Estimates from a network trained on simulations

[ML-DFT (r2SCAN)] Ta3Ru3Sb2 (R32) (remark: probably metallic, and in good metals electrons carry most of the heat): minimum lattice thermal conductivity = 0.81 W/(m·K)
[ML-DFT (r2SCAN)] Mg2RhPt3Ga4 (P-4m2) (remark: probably metallic, and in good metals electrons carry most of the heat): minimum lattice thermal conductivity = 0.67 W/(m·K)
[ML-DFT (r2SCAN)] B10 Ba1 C3 F18 O1 (C2/m): minimum lattice thermal conductivity = 0.78 W/(m·K)
[ML-r2SCAN+U] HfGaNbO6 (P42nm): minimum lattice thermal conductivity = 1.6 W/(m·K)
[ML-DFT (r2SCAN)] Ag1 Hg2 Li1 P2 (Cmm2): minimum lattice thermal conductivity = 0.47 W/(m·K)
[ML-DFT (r2SCAN)] CaZrRh2 (P4/mmm) (remark: probably metallic, and in good metals electrons carry most of the heat): minimum lattice thermal conductivity = 0.75 W/(m·K)
[ML-DFT (r2SCAN)] Al1 In1 Mg1 S4 (I-4): minimum lattice thermal conductivity = 0.67 W/(m·K)
[ML-DFT (r2SCAN)] Ba2 La5 O27 Re5 (P2_1/c): minimum lattice thermal conductivity = 0.76 W/(m·K)